Estimates only: a machine-learned model predicted what each named method would give, and no value below is a calculation or measurement. Some random noise has been added.

The ML-estimated r2SCAN result for the relaxed separation work (lower of the values for leaving the impurity on the film or on the substrate) of the TiN(001)-on-molybdenum disilicide-type MoSi2(001) interface carrying 9.8 atoms/nm² of S (remark: not checked against measurements) is 0.7 J/m².
For the defect in germanium made by adding vanadium at an interstitial site to a vacancy with two Si on neighbouring lattice sites (remark: all defects neutral), the interstitial trapping energy at the ML-estimated HSE06 level of theory is 3.92 eV.
ML-estimated HSE06 predicts the neutral binding energy (referenced to the two isolated neutral defects, positive if pairing is favoured) for the Ru interstitial paired with a single Al interstitial at nearest-neighbour distance in SiGe to be about 1.0 eV.
For reference, the ML-estimated HSE06 pair binding energy (neutral charge states, negative if unbound) for the nearest-neighbour pair of the Sb-on-B substitution and the Sb_As substitutional defect in BAs is 0.2 eV.
